Machine-learning estimates, not calculations

| crystal | method | work of separation [J/m²] |
|---|---|---|
| orthorhombic GdAlO3(100)/cubic InAs(110) interface | ML-predicted r²SCAN+rVV10 | 0.5 |